1. Ba3U2V2As3O18 (P-1, #2): ML-PBEsol+U ε_∞ 4.1